Task: estimate the ML-r²SCAN result for Au7P10I in P-31m (at 300 K).
Answer: lattice heat diffusivity 1.9 mm²/s